Pnma Ni2Ge(101) on R-3m KLaO2(10-14)
functional: ML-r2SCAN+rVV10 with HSE06 band edges
remark: this method failed a lab check
electron injection barrier: 2.39 eV

Hf (hafnium metal) (space group P63/mmc), dilute solid solution of niobium
functional: ML-DFT-r2SCAN
solution energy relative to the elemental solute: 0.64 eV

a-Ti0.51Al0.39B0.1O1.32N0.29
functional: ML-r2SCAN+rVV10
remark: a learned potential made the glass
density ρ: 3.55 g/cm^3

AgTaMnO4 (space group Imma)
functional: ML-DFT-r2SCAN
incompressibility: 130 GPa

In0.625Al0.375As0.6875P0.3125/MgS1−xSex (x = 0.8125) interface, pseudomorphic on InP(001)
functional: ML-HSE06 + spin-orbit coupling
remark: this method failed a lab check
ΔE_v (In0.625Al0.375As0.6875P0.3125 relative to MgS0.1875Se0.8125): 1.65 eV

a-Al2O3-SiO2-Y2O3 (26.1 mol% SiO2 and 4.3 mol% Y2O3, balance Al2O3)
functional: ML-r2SCAN with HSE06's shift
remark: a learned potential made the glass; this method failed a lab check
estimated optical band gap (Tauc): 5.93 eV

LaAu5 (space group P6/mmm)
functional: ML-DFT-r2SCAN
remark: without LO-TO splitting
highest phonon wavenumber at q = 0 (without LO–TO splitting): 171 cm-1

RbAmS4 (110) (space group P4/nbm)
functional: ML-r2SCAN+rVV10
surface energy: 0.53 J/m²